an ML model of the study of a defect (r2SCAN, against HSE06's band edges) predicts that the point defect F$_\text{i}$ in monoclinic Al$_{2}$GeO$_{5}$ (Cc) (remark: further charges may be stable) has a mid-gap defect formation energy in the most favourable chemical-potential limit of 4.9 eV.

ML-DFT (r2SCAN) predicts that CsBr2F11 (I4/mcm) has a CBM effective mass of 5 m0.